Estimates for ideal, clean interfaces

Fm-3m Ni(110) on Pm-3m TaIr3(110) by ML-predicted r2SCAN+rVV10 -> work of separation per unit area 4.2 J m-2
R-3m KSmS2(0001) on Fm-3m Cs2ZrCl6(111) by ML-predicted r2SCAN+rVV10 -> work of separation per unit area 0.3 J m-2
LaPt₂ (110) on HoS (100) by ML-predicted r2SCAN+rVV10 -> work of separation per unit area 2 J m-2
ZrPtGe (100) on cubic HfO₂ (110) by ML-predicted r2SCAN+rVV10 (remark: this method failed a lab check: work of separation) -> work of separation per unit area 2.9 J m-2
CuAl (001) on ScNiSb (100) by ML-predicted r2SCAN+rVV10 (remark: this method failed a lab check: work of separation) -> work of separation per unit area 2.6 J m-2
Cmcm HfGe2(010) on Pm-3m ScAl3(100) by ML-predicted r2SCAN+rVV10 -> work of separation per unit area 2.5 J m-2
Fd-3m LuRh2(111) on Im-3m Fe(111) by ML-predicted r2SCAN+rVV10 -> work of separation per unit area 3.6 J m-2
PdSb₂ (111) on Ti₃SiC₂ (0001) by ML-predicted r2SCAN+rVV10 -> work of separation per unit area 3.4 J m-2
CaMoO₄ (112) covered by Ni (111) by ML-predicted r2SCAN+rVV10 (remark: this method failed a lab check: a work of adhesion's change between two substrates) -> interface separation energy 1 J m-2
VH₂ (110) on NbRh₃ (100) by ML-predicted r2SCAN+rVV10 -> work of separation per unit area 3.6 J m-2
Al (111) on NbAs₂ (201̄) by ML-predicted r2SCAN+rVV10 -> work of separation per unit area 1.8 J m-2
Cmcm Fe3Al2Si4(010) on Fm-3m Li2Se(111) by ML-predicted r2SCAN+rVV10 (remark: this method failed a lab check: work of separation) -> work of separation per unit area 0.9 J m-2
Y₂BiO₂ (001) on LiRhO₂ (101̄4) by ML-predicted r2SCAN+rVV10 (remark: this method failed a lab check: work of separation) -> work of separation per unit area 3.3 J m-2
FeB (110) on LuRh₂ (110) by ML-predicted r2SCAN+rVV10 -> work of separation per unit area 4.3 J m-2
GaAsO₄ (0001) on AlPO₄ (0001) by ML-predicted r2SCAN+rVV10 -> work of separation per unit area 2.3 J m-2
V₃B₄ (001) on WB₂ (0001) by ML-predicted r2SCAN+rVV10 -> work of separation per unit area 5.6 J m-2
Pb₃O₄ (100) on SiGe (110) by ML-predicted r2SCAN+rVV10 -> work of separation per unit area 2.4 J m-2
Mo (110) on Bi₂O₃ (101̄) by ML-predicted r2SCAN+rVV10 (remark: this method failed a lab check: work of separation) -> work of separation per unit area 1.2 J m-2
P6322 Ni3N(10-11) on Ibam SiSe2(110) by ML-predicted r2SCAN+rVV10 (remark: this method failed a lab check: work of separation) -> work of separation per unit area 1.3 J m-2
W₂C (101) on AlNbO₄ (001) by ML-predicted r2SCAN+rVV10 (remark: this method failed a lab check: work of separation) -> work of separation per unit area 1.3 J m-2
NbAs₂ (001) on GeS (100) by ML-predicted r2SCAN+rVV10 (remark: this method failed a lab check: work of separation) -> work of separation per unit area 1.7 J m-2
RuB₂ (100) on Si (100) by ML-predicted r2SCAN+rVV10 (remark: this method failed a lab check: work of separation) -> work of separation per unit area 2.6 J m-2
Fm-3m Al(111) on F-43m ZnTe(111)A by ML-predicted r2SCAN+rVV10 (remark: this method failed a lab check: work of separation) -> work of separation per unit area 0.6 J m-2
ZnAl₂Se₄ (100) on Cu₂ZnSnSe₄ (100) by ML-predicted r2SCAN+rVV10 -> work of separation per unit area 1.6 J m-2